Approximate values from a learned model for known or invented materials:

## CeOS in P4/nmm
ML-r2SCAN shifted to the HSE06 gap results
double refraction for 589 nm light: 0.5

## C24H24FeN6Ti2Se2 in No. 2
ML-r2SCAN+rVV10 shifted to the HSE06 gap results
double refraction for 589 nm light: 0.23

## Rb3V3Se4S2O27 in No. 14
ML-r2SCAN shifted to the HSE06 gap results
double refraction for 589 nm light: 0.07

## ordered Hg0.5Zn0.5Se in No. 160
ML-r2SCAN+rVV10 shifted to the HSE06 gap results
double refraction for 589 nm light: 0.15